Provenance: each value below was estimated by a machine-learned model emulating the named method, and none was calculated or measured. Some random noise has been added.

The table lists the ML-r2SCAN+rVV10 work of separation (relaxed separated slabs minus the joined interface, per unit area, with the impurity on its preferred side) for the iridium(001)/sodium oxide (111) boundary decorated with 1.1e15 atoms/cm² of fluorine (remark: this method failed a lab check: a work of adhesion's change between two substrates) as 1.7 J/m².
What does ML-DFT (r2SCAN) give for the segregation energy (final minus initial energy as the dopant leaves the semiconductor interior for the best interface site) of magnesium substituting for Si at the interface that SiGe₃(001) forms with amorphous Tm₀.₇Al₀.₃O₀.₉₁N₀.₃₉ (remark: an idealized interface; a learned potential made the glass)? -0.5 eV.
Property: binding energy E_b (neutral defects, positive = bound); system: Sb on Si's site next to interstitial Fe in zinc-blende SiGe (F-43m, an ordered alloy); ML-hybrid DFT (HSE06) value: 0.17 eV.
Evaluating the binding energy (positive if they attract) (between neutral defects) for a complex of a carbon substitutional and interstitial hafnium in diamond cubic Si with ML-hybrid DFT (HSE06) gives about 0.8 eV.
Note that the ML-hybrid DFT (HSE06) E_bind for neutral pair from neutral constituents (> 0 is attractive) for the silver-sodium pair (Ag_Si–Na_Si) in diamond cubic Si (Fd-3m, cubic) is 1.77 eV.
Next is a film of iridium(111) on titanium nitride (110) with 0.65 ML of chlorine at the interface (remark: not checked against measurements), where ML-DFT (r2SCAN) puts the work of separation (relaxed separated slabs minus the joined interface, per unit area, with the impurity on its preferred side) at 0.7 J/m².
Using ML-DFT (r2SCAN), we find that the relaxed separation energy per unit area for rhenium(0001) deposited over an amount of oxygen equivalent to 0.13 ML on Hf-terminated strontium hafnate (010) (remark: not checked against measurements) is about 1.01 J/m².
Result for a nearest-neighbor Scᵢ–Feᵢ pair in m-HfO₂, ML-hybrid DFT (HSE06) level, E_bind (> 0 is attractive) for neutral pair from neutral constituents: about 0.04 eV.
The ML-hybrid DFT (HSE06) number for the binding energy (energy released on pairing) for neutral pair from neutral constituents of a defect pair of a tin-on-silicon substitution and niobium at an interstitial site (Sn(Si)–Nb(i)) in HfSiO4 (I41/amd, tetragonal) is 1.4 eV.
The binding energy E_b (energy released on pairing) for neutral defects obtained with ML-hybrid DFT (HSE06) for the (Sn_B–Tiᵢ) defect complex in zinc-blende BAs is -0.37 eV.
In this work, the impurity-modified work of separation for lead(001) deposited over oxygen at 0.89 monolayer coverage on TaN-terminated ε-TaN-type tantalum nitride (112̄1) (remark: this method has passed no lab check, and failed one on pairs that react) at the ML-r2SCAN+rVV10 level is 0.6 J/m².
[ML-DFT (r2SCAN)] The solute segregation energy (energy with the dopant at its preferred interface site less that with it in the semiconductor) for zinc at an interstitial site at the interface of silicon(001) with an overlayer of ZrAg (remark: an idealized interface) is -3.0 eV.
Result for the F-Fe pair (F_Si–Fe_i) in zinc-blende Si0.5Ge0.5 (an ordered alloy), ML-hybrid DFT (HSE06) level, binding energy (positive if they attract) (between neutral defects): about 2.0 eV.
The binding energy (positive if they attract) (between neutral defects) that ML-hybrid DFT (HSE06) assigns to C on Ge's site next to interstitial Co in zinc-blende SiGe (F-43m, an ordered alloy) is 0.5 eV.
For the dopant segregation energy (best interface site relative to the semiconductor interior, negative if the interface is preferred) for an interface between nickel germanide (MnP type) and silicon(001) containing interstitial niobium (remark: an idealized interface), the ML-DFT (r2SCAN) value is -2.01 eV.
